Values estimated by a neural network for known or invented materials:

Calculations on substitutional Br on the Se site (Br(Se)) in orthorhombic germanium diselenide in Fdd2, orthorhombic with ML-DD-RSH-CAM (remark: further charges may be stable) yield a (0/−) defect level above the top of the valence band of 1.99 eV.
Calculations on substitutional C on the P site (C(P)) in tetragonal AgIn3P2Se2 in P-4m2, tetragonal with ML-hybrid DFT (HSE06) (remark: further charges may be stable) yield a (0/−) defect level above the top of the valence band of 0.05 eV.
Calculations on substitutional Ti on the Al site (Ti(Al)) in tetragonal CuZn2AlSe4 in I-42m, tetragonal with ML-r2SCAN with HSE06 band edges (remark: further charges may be stable) yield a (0/−) defect level above the top of the valence band of 2.20 eV.
With ML-hybrid DFT (HSE06), we obtain for substitutional Bi on the In site (Bi(In)) in cubic indium(III) oxide in Ia-3, cubic (remark: further charges may be stable) a (0/−) defect level above the top of the valence band of 3.27 eV.
With ML-hybrid DFT (HSE06), we obtain for Sc on Sr's site in Sr3InRhO6 in R-3c (remark: further charges may be stable) a (0/−) defect level above the top of the valence band of 3.02 eV.
Calculations on substitutional O on the P site (O(P)) in hexagonal SrIn2P2 in P6_3/mmc, hexagonal with ML-r2SCAN+rVV10 with HSE06 band edges (remark: further charges may be stable) yield a (0/−) defect level above the top of the valence band of 0.48 eV.
With ML-hybrid DFT (HSE06), we obtain for interstitial H in BaPdTe in I41md (remark: further charges may be stable) a (0/−) defect level above the top of the valence band of 0.31 eV.
Calculations on substitutional K on the Ba site (K(Ba)) in tetragonal Ba4In2Te2Se5 in P4/mbm, tetragonal with ML-r2SCAN+rVV10 with HSE06 band edges (remark: further charges may be stable) yield a (0/−) defect level above the top of the valence band of 0.40 eV.
With ML-hybrid DFT (HSE06), we obtain for substitutional N on the O site (N(O)) in tetragonal Na2HgO2 in I4/mmm, tetragonal (remark: further charges may be stable) a (0/−) defect level above the top of the valence band of 2.47 eV.
Calculations on a K-on-Mg antisite defect (K(Mg)) in orthorhombic KMgBi in Pnma, orthorhombic with ML-r2SCAN+rVV10 with HSE06 band edges (remark: further charges may be stable) yield a (0/−) defect level above the top of the valence band of 0.05 eV.
With ML-r2SCAN+rVV10 with HSE06 band edges, we obtain for a Na vacancy (V(Na)) in monoclinic Na2In2Te3S in C2, monoclinic (remark: further charges may be stable) a (0/−) defect level above the top of the valence band of 0.41 eV.
Calculations on Li on Cd's site in CdBeTe2 in I-42d with ML-r2SCAN+rVV10 with HSE06 band edges (remark: further charges may be stable) yield a (0/−) defect level above the top of the valence band of 0.09 eV.
Calculations on a Se-on-Si antisite defect (Se(Si)) in hexagonal SiMoSe4 in P-6m2, hexagonal with ML-DD-RSH-CAM (remark: further charges may be stable) yield a (0/−) defect level above the top of the valence band of 0.92 eV.
With ML-hybrid DFT (HSE06), we obtain for substitutional B on the Ge site (B(Ge)) in orthorhombic Ag2GeS3 in Cmc2_1, orthorhombic (remark: further charges may be stable) a (0/−) defect level above the top of the valence band of 0.29 eV.
With ML-r2SCAN+rVV10 with HSE06 band edges, we obtain for a H vacancy (V(H)) in monoclinic NaCl·2H2O in P2_1/c, monoclinic (remark: further charges may be stable) a (0/−) defect level above the top of the valence band of 2.36 eV.
Calculations on substitutional N on the Te site (N(Te)) in trigonal Mn3TeS2 in P3m1, trigonal with ML-r2SCAN+rVV10 with HSE06 band edges (remark: further charges may be stable) yield a (0/−) defect level above the top of the valence band of 0.21 eV.
Calculations on substitutional Mg on the Al site (Mg(Al)) in hexagonal gadolinium aluminate in P6_3/mmc, hexagonal with ML-r2SCAN with HSE06 band edges (remark: further charges may be stable) yield a (0/−) defect level above the top of the valence band of 0.90 eV.
Calculations on substitutional C on the O site (C(O)) in orthorhombic strontium orthogermanate in Fddd, orthorhombic with ML-hybrid DFT (HSE06) (remark: further charges may be stable) yield a (0/−) defect level above the top of the valence band of 3.85 eV.
With ML-r2SCAN+rVV10 with HSE06 band edges, we obtain for interstitial H in BS in R-3m (remark: further charges may be stable) a (0/−) defect level above the top of the valence band of 1.77 eV.
Calculations on K on Ba's site in Ba2InNbO6 in Fm-3m with ML-r2SCAN with HSE06 band edges (remark: further charges may be stable) yield a (0/−) defect level above the top of the valence band of 0.61 eV.
Calculations on substitutional Ba on the Cs site (Ba(Cs)) in trigonal CsYW2O8 in P-3m1, trigonal with ML-DD-RSH-CAM (remark: further charges may be stable) yield a (0/−) defect level above the top of the valence band of 7.74 eV.
With ML-r2SCAN with HSE06 band edges, we obtain for a Cu vacancy (Vac(Cu)) in trigonal Cu5V2O10 in P-3m1, trigonal (remark: further charges may be stable) a (0/−) defect level above the top of the valence band of 1.03 eV.
With ML-r2SCAN+rVV10 with HSE06 band edges, we obtain for substitutional O on the Cl site (O(Cl)) in cubic Ca3AsCl3 in Pm-3m, cubic (remark: further charges may be stable) a (0/−) defect level above the top of the valence band of 0.45 eV.
With ML-r2SCAN+rVV10 with HSE06 band edges, we obtain for interstitial Te in AlTe in R3m (remark: further charges may be stable) a (0/−) defect level above the top of the valence band of 0.95 eV.
With ML-DD-RSH-CAM, we obtain for substitutional Sb on the Sn site (Sb(Sn)) in tetragonal Zn2SnSiP4 in I-4, tetragonal (remark: further charges may be stable) a (0/−) defect level above the top of the valence band of 1.93 eV.
Calculations on substitutional Ni on the Ta site (Ni(Ta)) in sulvanite-type copper tantalum telluride with ML-DD-RSH-CAM (remark: further charges may be stable) yield a (0/−) defect level above the top of the valence band of 0.59 eV.
With ML-hybrid DFT (HSE06), we obtain for interstitial H in WS2 in R3m (remark: further charges may be stable) a (0/−) defect level above the top of the valence band of 1.33 eV.
With ML-hybrid DFT (HSE06), we obtain for substitutional Li on the Cd site (Li(Cd)) in monoclinic CdSnSbP in Cc, monoclinic (remark: further charges may be stable) a (0/−) defect level above the top of the valence band of 0.01 eV.
With ML-DD-RSH-CAM, we obtain for N on Te's site in Cu2ZnSiTe2S2 in C2 (remark: further charges may be stable) a (0/−) defect level above the top of the valence band of 0.13 eV.
Calculations on Mg on H's site in CuMg(OH)3 in P212121 with ML-hybrid DFT (HSE06) (remark: further charges may be stable) yield a (0/−) defect level above the top of the valence band of 2.81 eV.
Calculations on substitutional N on the Se site (N(Se)) in monoclinic GeCaSe3 in C2/m, monoclinic with ML-r2SCAN+rVV10 with HSE06 band edges (remark: further charges may be stable) yield a (0/−) defect level above the top of the valence band of 0.56 eV.
Calculations on substitutional Mg on the Y site (Mg(Y)) in monoclinic BaAgYSe3 in P2_1/m, monoclinic with ML-hybrid DFT (HSE06) (remark: further charges may be stable) yield a (0/−) defect level above the top of the valence band of 0.08 eV.